Output of a DFT surrogate for known or invented materials (not simulated directly)

Calculations on NbPd₂(114) surface (I4₁/amd) with ML-DFT-r2SCAN yield a vacuum work function of 4.62 eV.
Calculations on GdCoO₃ (R-3c) with ML-DFT-HSE06 yield a predicted energy gap of 3.07 eV.
Calculations on BiSb₃P₄₀Au₁₆ (R3m) with ML-DFT-r2SCAN yield a K0 of 83 GPa.
With ML-r2SCAN+rVV10, we obtain for a dilute Si dopant in Te (R-3m) a solution energy relative to the elemental solute of 0.34 eV.
Calculations on B₈H₁₁NO₈ (P-1) with ML-DFT-HSE06 yield a predicted energy gap of 6.80 eV.
With ML-DFT-r2SCAN, we obtain for Ti₃MnRu₂ (P4/mmm) an enthalpy of formation of -0.60 eV atom⁻¹.
With ML-DFT-HSE06, we obtain for CaMn₄Si₅O₁₅ (P-1) an electronic contribution to the dielectric constant of 2.91.
Calculations on CrNiRh₂(101) surface (P4/mmm) with ML-RPBE yield a RPBE adsorption energy of H of -0.50 eV.
Calculations on SmLaIn₅ (P4/mmm) with ML-DFT-r2SCAN yield a ρ(300 K) of 20.4 μΩ cm.
With ML-r2SCAN+rVV10 with HSE06 band edges, we obtain for Fm-3m Cu(100) on I41/a BaMoO4(101) (remark: this method failed a lab check) an Ec − EF at the interface of 1.39 eV.
Calculations on Sn₂Si (P-3m1) with ML-DFT-r2SCAN yield a shear modulus G of 34.7 GPa.
Calculations on the KNbO₃/AgTaO₃ interface, strained to BiAl₀.₅Sc₀.₅O₃ (001) with an ML model of a dielectric-dependent hybrid + spin-orbit coupling (remark: this method failed a lab check) yield a conduction band offset ΔEc (positive if lower in KNbO₃) of 0.90 eV.
With ML-r2SCAN+rVV10, we obtain for LiIBr₂ (Cmc2₁) (calculated at 300 K) a lattice thermal conductivity without isotope scattering of 0.85 W m-1 K-1.
Calculations on C₇H₇ClCuNO(100) surface (P2₁/c) (from the bulk band edges) with ML-r2SCAN+rVV10 yield an IP of 4.01 eV.
With ML-DFT-r2SCAN, we obtain for Y₅Hf₃N₈ (P4/mmm) a K0 of 207 GPa.
With ML-r2SCAN+rVV10, we obtain for F-43m GaN(100) on Fm-3m SrS(100) (remark: this method failed a lab check) an interface separation energy of 1.59 J/m^2.